Estimated by a model fitted to DFT

## R-3 CaSnO3(01-12) on R-3m RbSmO2(0001)
surrogate r2SCAN+rVV10 results
work of separation: 0.35 J/m²

## B2 NdCd(111) on marcasite-type nickel diantimonide (010)
surrogate r2SCAN+rVV10 results
work of separation: 2.39 J/m²

## P4132 Ta3Al2C(110) on Fm-3m AgBr(110)
surrogate r2SCAN+rVV10 results
remark: this method failed a lab check: work of separation
work of separation: 1.69 J/m²

## hexagonal niobium diselenide (0001) on hexagonal SrCuAs(10-10)
surrogate r2SCAN+rVV10 results
remark: this method failed a lab check: work of separation
work of separation: 0.81 J/m²

## I4/mmm SrGa4(112) on Fm-3m Ni(110)
surrogate r2SCAN+rVV10 results
work of separation: 3.2 J/m²

## hexagonal Ti2GaC(0001) on rhombohedral MgPSe3(0001)
surrogate r2SCAN+rVV10 results
remark: this method failed a lab check: work of separation
work of separation: 3.33 J/m²

## antifluorite-type lithium oxide (111) with a lead(001) overlayer
surrogate r2SCAN+rVV10 results
remark: this method failed a lab check: a work of adhesion's change between two substrates
work of separation: 0.34 J/m²

## orthorhombic CaAg(010) on D03 LaMg3(111)
surrogate r2SCAN+rVV10 results
work of separation: 1.38 J/m²

## face-centered cubic lead(110) on palmierite-type Ba3P2O8(0001)
surrogate r2SCAN+rVV10 results
remark: this method failed a lab check: work of separation
work of separation: 0.37 J/m²

## cubic beryllium sulfide (110) on cuprite cuprous oxide (110)
surrogate r2SCAN+rVV10 results
work of separation: 1.2 J/m²

## CsCl-type TiTc(100) on tetragonal tantalum tetratelluride (100)
surrogate r2SCAN+rVV10 results
work of separation: 2.46 J/m²

## cubic ScPd3(111) on cubic scandium trialuminide (111)
surrogate r2SCAN+rVV10 results
work of separation: 3.74 J/m²